Estimates for ideal, clean interfaces

ML-r²SCAN+rVV10 gives LaSeF(10$\bar{1}$0) [P6$_3$/mmc] on a BaZrO$_3$(100) [Pm$\bar{3}$m] substrate a work of interfacial separation of 0.9 J m⁻².
ML-r²SCAN+rVV10 gives I4/m Nb5Se4(110) on Im-3m Li(100) a work of interfacial separation of 1.3 J m⁻².
ML-r²SCAN+rVV10 predicts that P63/mmc Ti(10-10) on P-31m Ta2N(11-2-1) has a work of interfacial separation of 4.8 J m⁻².
ML-r²SCAN+rVV10 predicts that Al(110) [Fm$\bar{3}$m] on a LaGa$_2$(10$\bar{1}$2) [P6/mmm] substrate has a work of interfacial separation of 2 J m⁻².
ML-r²SCAN+rVV10 gives Na(100) [Im$\bar{3}$m] on a Mo$_3$Si(100) [Pm$\bar{3}$n] substrate a work of interfacial separation of 1.5 J m⁻².
ML-r²SCAN+rVV10 gives ScRh$_3$(110) [Pm$\bar{3}$m] on a HfB$_2$(0001) [P6/mmm] substrate a work of interfacial separation of 5.9 J m⁻².
ML-r²SCAN+rVV10 gives Ir$_3$Si(101) [I4/mcm] on a Ga$_2$O$_3$(10$\bar{1}$1) [R$\bar{3}$c] substrate (remark: this method failed a lab check: work of separation) a work of interfacial separation of 2.3 J m⁻².
ML-r²SCAN+rVV10 gives I4/mmm La2O2Te(101) on I41/amd YPO4(100) a work of interfacial separation of 0.6 J m⁻².
ML-r²SCAN+rVV10 gives P-4m2 InGaSb2(100) [zincblende (110)] on Pa-3 MgSe2(110) a work of interfacial separation of 0.9 J m⁻².
ML-r²SCAN+rVV10 gives the rock salt-type MgO(110)/Ca(001) interface (remark: this method failed a lab check: a work of adhesion's change between two substrates) a work of separation (WoS) of 1.7 J m⁻².
ML-r²SCAN+rVV10 predicts that the TiSi-terminated Mn5Si3-type Ti$_5$Si$_3$(0001)/CuZn(110) interface (remark: this method has passed no lab check, and failed one on pairs that react) has a work of separation (WoS) of 2.8 J m⁻².
ML-r²SCAN+rVV10 gives Pm-3m ScPt3(100) on Im-3m W(110) a work of interfacial separation of 5.1 J m⁻².
ML-r²SCAN+rVV10 predicts that K$_3$Sb(0001) [P6$_3$/mmc] on a NaO(0001) [P$\bar{6}$2m] substrate has a work of interfacial separation of 0.6 J m⁻².
ML-r²SCAN+rVV10 predicts that YNi$_2$(100) [Fd$\bar{3}$m] on an Ir(111) [Fm$\bar{3}$m] substrate has a work of interfacial separation of 4.4 J m⁻².
ML-r²SCAN+rVV10 gives P63/mmc NiAs(10-11) on Imm2 Cu2SnTe3(010) a work of interfacial separation of 1.2 J m⁻².
ML-r²SCAN+rVV10 predicts that LaScO$_3$(001) [Pnma] on a Pb$_2$ZrTiO$_6$(100) [I4mm] [perovskite (110)] substrate has a work of interfacial separation of 3.1 J m⁻².